Learned estimates of DFT results (not first-principles results)

compound	symmetry	theory	effective mass of holes [m₀]
C₃₂H₂₂CuN₈O₄S₄	No. 1	ML-r2SCAN+rVV10	10.9
ClFMn	No. 37	ML-r2SCAN+U+rVV10	3.3